melt-quenched amorphous As0.33P0.17Te0.5
functional: ML-r²SCAN+rVV10
remark: a learned potential made the glass
ΔEf: 0.1 eV atom⁻¹

melt-quenched amorphous yttrium lanthanum oxynitride (La/(Y+La) = 0.18, N/(N+O) = 0.29)
functional: ML-r²SCAN+rVV10
remark: a learned potential made the glass
ΔEf: -3.1 eV atom⁻¹

melt-quenched amorphous Ti0.44Si0.29S0.27
functional: ML-r²SCAN+rVV10
remark: a learned potential made the glass
ΔEf: -0.8 eV atom⁻¹

melt-quenched amorphous tin indium silicon zinc oxide (In/(Sn+In+Si+Zn) = 0.24, Si/(Sn+In+Si+Zn) = 0.17, Zn/(Sn+In+Si+Zn) = 0.07)
functional: ML-r²SCAN+rVV10
remark: a learned potential made the glass
ΔEf: -1.9 eV atom⁻¹

melt-quenched amorphous aluminum boron oxynitride (B/(Al+B) = 0.12, N/(N+O) = 0.14)
functional: ML-r²SCAN+rVV10
remark: a learned potential made the glass
ΔEf: -2.8 eV atom⁻¹

melt-quenched amorphous Sn0.8Ge0.13W0.07O2.07
functional: ML-r²SCAN+rVV10
remark: a learned potential made the glass
ΔEf: -1.8 eV atom⁻¹

amorphous Ni81W14Ti5
functional: ML-r2SCAN meta-GGA
remark: a learned potential made the glass
ΔEf: 0.0 eV atom⁻¹

amorphous Zn46Zr31Mg23 oxide
functional: ML-r²SCAN+rVV10
remark: a learned potential made the glass
ΔEf: -2.7 eV atom⁻¹

a-Fe0.84W0.07Ti0.06Y0.03
functional: ML-r2SCAN meta-GGA
remark: a learned potential made the glass
ΔEf: 0.2 eV atom⁻¹

amorphous Hf54Y26Ta12Al8 oxide
functional: ML-r²SCAN+rVV10
remark: a learned potential made the glass
ΔEf: -3.7 eV atom⁻¹

amorphous Sn48Ge26Si26 oxide
functional: ML-r²SCAN+rVV10
remark: a learned potential made the glass
ΔEf: -2.0 eV atom⁻¹

melt-quenched amorphous Sn0.73In0.16Si0.11O1.92
functional: ML-r²SCAN+rVV10
remark: a learned potential made the glass
ΔEf: -1.9 eV atom⁻¹

amorphous Ge58Zr23Si19 oxide
functional: ML-r²SCAN+rVV10
remark: a learned potential made the glass
ΔEf: -2.4 eV atom⁻¹

amorphous C31Si58O11 at 2.315 g/cm³
functional: ML-r²SCAN+rVV10
remark: a learned potential made the glass
ΔEf: -0.1 eV atom⁻¹

melt-quenched amorphous Ge0.17Sb0.16Te0.63Se0.04
functional: ML-r²SCAN+rVV10
remark: a learned potential made the glass
ΔEf: 0.0 eV atom⁻¹

a-Co0.83Zr0.08B0.09
functional: ML-r2SCAN meta-GGA
remark: a learned potential made the glass
ΔEf: 0.0 eV atom⁻¹

melt-quenched amorphous Si0.46As0.21Te0.11S0.22
functional: ML-r²SCAN+rVV10
remark: a learned potential made the glass
ΔEf: -0.1 eV atom⁻¹

melt-quenched amorphous hafnium calcium oxynitride (Ca/(Hf+Ca) = 0.11, N/(N+O) = 0.17)
functional: ML-r²SCAN+rVV10
remark: a learned potential made the glass
ΔEf: -3.3 eV atom⁻¹

amorphous Si84H12W4 at 2.093 g/cm³
functional: ML-r²SCAN+rVV10
remark: a learned potential made the glass
ΔEf: 0.3 eV atom⁻¹

a-Fe0.77Nb0.11Co0.06C0.06
functional: ML-r2SCAN meta-GGA
remark: a learned potential made the glass
ΔEf: 0.1 eV atom⁻¹

melt-quenched amorphous Hf0.48Al0.42Mg0.1O1.69
functional: ML-r²SCAN+rVV10
remark: a learned potential made the glass
ΔEf: -3.5 eV atom⁻¹

amorphous La86Cr10Zr4 oxide
functional: ML-r²SCAN+rVV10
remark: a learned potential made the glass
ΔEf: -3.6 eV atom⁻¹

a-Y0.36Zr0.28Cu0.19B0.17
functional: ML-r2SCAN meta-GGA
remark: a learned potential made the glass
ΔEf: -0.1 eV atom⁻¹

melt-quenched amorphous silicon-carbon-hydrogen (68 at.% Si, 14 at.% C and 18 at.% H, mass density 1.908 g cm⁻³)
functional: ML-r²SCAN+rVV10
remark: a learned potential made the glass
ΔEf: 0.3 eV atom⁻¹

melt-quenched amorphous Mg0.4Sn0.31In0.21W0.08O1.58
functional: ML-r²SCAN+rVV10
remark: a learned potential made the glass
ΔEf: -2.2 eV atom⁻¹

a-Co0.82W0.09Fe0.09
functional: ML-r2SCAN meta-GGA
remark: a learned potential made the glass
ΔEf: 0.2 eV atom⁻¹

a-Fe0.66Zr0.06B0.28
functional: ML-r2SCAN meta-GGA
remark: a learned potential made the glass
ΔEf: 0.0 eV atom⁻¹

melt-quenched amorphous hafnium silicon zirconium oxynitride (Si/(Hf+Si+Zr) = 0.1, Zr/(Hf+Si+Zr) = 0.07, N/(N+O) = 0.5)
functional: ML-r²SCAN+rVV10
remark: a learned potential made the glass
ΔEf: -2.6 eV atom⁻¹

melt-quenched amorphous Sn0.51In0.26Al0.23O1.76
functional: ML-r²SCAN+rVV10
remark: a learned potential made the glass
ΔEf: -2.1 eV atom⁻¹

melt-quenched amorphous aluminum silicon hafnium oxynitride (Si/(Al+Si+Hf) = 0.33, Hf/(Al+Si+Hf) = 0.31, N/(N+O) = 0.08)
functional: ML-r²SCAN+rVV10
remark: a learned potential made the glass
ΔEf: -3.1 eV atom⁻¹

amorphous Y50Sc50 oxide
functional: ML-r²SCAN+rVV10
remark: a learned potential made the glass
ΔEf: -3.8 eV atom⁻¹

melt-quenched amorphous zirconium yttrium oxynitride (Y/(Zr+Y) = 0.39, N/(N+O) = 0.48)
functional: ML-r²SCAN+rVV10
remark: a learned potential made the glass
ΔEf: -2.7 eV atom⁻¹